Compound  Method  Remark  Unrelaxed work of separation [J/m²]
crystalline TiAlN2–a-HfO2 interface  ML-DFT (r2SCAN)  a learned potential made the glass  2.27
crystalline Ba3Ni on amorphous Al2O3  ML-DFT (r2SCAN)  a learned potential made the glass  2.43
crystalline W3HfN4–a-ZrO2 interface, with 2 O/nm² at the interface  ML-DFT (r2SCAN)  a learned potential made the glass  3.91
largely disordered La–a-ZrO2 interface, with 2 O/nm² at the interface  ML-DFT (r2SCAN)  a learned potential made the glass  4.53
Fe3W–a-ZrO2 interface  ML-DFT (r2SCAN)  a learned potential made the glass  2.62
TiMn3–a-ZrO2 interface  ML-DFT (r2SCAN)  a learned potential made the glass  3.70
HfSi–a-HfO2 interface  ML-DFT (r2SCAN)  a learned potential made the glass  2.54
largely disordered Zr3Zn on amorphous ZrO2 with 2 O/nm² between them  ML-DFT (r2SCAN)  a learned potential made the glass  4.17
IrSn–a-Al2O3 interface, with 4.5 O/nm² at the interface  ML-DFT (r2SCAN)  a learned potential made the glass  1.95
Pd3Re on amorphous Al2O3  ML-DFT (r2SCAN)  a learned potential made the glass  0.98
GaCa–a-ZrO2 interface  ML-DFT (r2SCAN)  a learned potential made the glass  2.79
Mn–a-HfSiO4 interface  ML-DFT (r2SCAN)  a learned potential made the glass  1.64